Surrogate-model predictions

baddeleyite-type HfO₂, nearest-neighbor P_O–In_Hf pair | surrogate HSE06 (remark: shallow levels aren't counted) | transition level above valence band (+6/+4): 1.26 eV